Machine-learned estimates follow: all values approximate what the named method would give, and none is a calculation or measurement. Some random noise has been added.

In the estimated DFT (r2SCAN) description of a single Li interstitial at the a-SrO/SiGe(100) interface (remark: an idealized interface; a learned potential made the glass), the interfacial dopant segregation energy is -1.30 eV.
When tantalum(110) on C-terminated Ti3AlC(111) with a sheet density of 1.4e15 F atoms per cm² trapped beneath the film (remark: this method has passed no lab check, and failed one on pairs that react) is treated with estimated r2SCAN+rVV10, the relaxed adhesion energy (work per area to split the interface, minimized over which surface keeps the impurity) is about 1.7 J m⁻².
The table lists the estimated DFT (r2SCAN) work of separation for palladium(001)/ditungsten carbide (111) with 10.2 O atoms per square nanometre between film and substrate (remark: not checked against measurements) as 1.0 J m⁻².
The estimated hybrid DFT (HSE06) value of the neutral-interstitial binding energy for a monovacancy with three As substituted in its first shell in diamond cubic Si (Fd-3m) after capturing a single O interstitial is 1.6 eV.
Property: binding energy (isolated defects minus complex) for neutral defects; system: a defect pair of a hydrogen interstitial defect and a palladium dopant on a magnesium site (Hᵢ–Pd_Mg) in magnesia; estimated hybrid DFT (HSE06) value: 3.2 eV.
In this work, the film-substrate work of separation (including relaxation, with the impurity remaining on the surface where it is more stable) for iridium monosilicide (011) coated with gold(001), with H at a coverage of 3/4 ML at the boundary (remark: not checked against measurements) at the estimated DFT (r2SCAN) level is 0.9 J m⁻².
Estimated relaxed separation work (lower of the values for leaving the impurity on the film or on the substrate) for the indium(101)/nickel disilicide (110) boundary decorated with 7.8 atoms/nm² of Mn (remark: not checked against measurements) (estimated DFT (r2SCAN)): about 1.8 J m⁻².
The predicted interstitial-to-cluster binding energy for an extra Nb atom between lattice sites attached to the TeV cluster in silicon-I (remark: all defects neutral), using estimated hybrid DFT (HSE06), is 3.1 eV.
Here the neutral complex binding energy for Si occupying one Te site and one Mg atom in place of a host Te atom side by side in 1L-MoTe2 is given by estimated hybrid DFT (HSE06) as about 1.7 eV.
